# Surrogate-model predictions for possibly hypothetical materials (not calculations)

Calculations on HfCuLuS4 (space group P4122, No. 91) with ML-DD-r2SCANH with spin-orbit coupling yield a predicted energy band gap of 1.41 eV.

Calculations on Si2TcSe6 (space group Pbcn, No. 60) with ML-HSE06 yield a predicted energy band gap of 1.81 eV.

With ML-HSE06, we obtain for Al2H4BC2As2O8(AsO4) (space group P-1) a predicted energy band gap of 5.64 eV.

With an ML model of an optimally tuned hybrid with spin-orbit coupling, we obtain for Ga5Sc3O12 (space group Ia-3d, No. 230) a predicted energy band gap of 6.34 eV.